Machine-learning estimates (not first-principles results)

ML-HSE06 gives N replacing Te in cubic ordered Hg0.125Cd0.875Te in F-43m, No. 216 (remark: further charges may be stable) a (0/1−) level's depth below the conduction band minimum of 1.2 eV. ML-HSE06 predicts that a S self-interstitial in tetragonal PdAu3S4 in P-4m2, No. 115 (remark: further charges may be stable) has a (0/1−) level's depth below the conduction band minimum of 0.2 eV. ML-r2SCAN with HSE06 band edges predicts that N replacing O in double perovskite PtZnLa2O6 (remark: further charges may be stable) has a (0/1−) level's depth below the conduction band minimum of 1.7 eV. ML-r2SCAN with HSE06 band edges predicts that Y replacing O in trigonal SnBiSbO6 in P-31c, No. 163 (remark: further charges may be stable) has a (0/1−) level's depth below the conduction band minimum of 0.8 eV. ML-HSE06 predicts that Fe replacing Be in tetragonal BeCN2 in I-4m2, No. 119 (remark: further charges may be stable) has a (0/1−) level's depth below the conduction band minimum of 1.4 eV. ML-HSE06 gives Cl replacing Se in rhombohedral ScSiSe3 in R-3, No. 148 (remark: further charges may be stable) a (0/1−) level's depth below the conduction band minimum of 0.1 eV. ML-r2SCAN with HSE06 band edges gives Ir on Zn's site in SrSc2ZnO5 in I4/mcm (remark: further charges may be stable) a (0/1−) level's depth below the conduction band minimum of 1.2 eV. ML-r2SCAN with HSE06 band edges predicts that I replacing Se in tetragonal PdSe in P42/m, No. 84 (remark: further charges may be stable) has a (0/1−) level's depth below the conduction band minimum of 0.0 eV.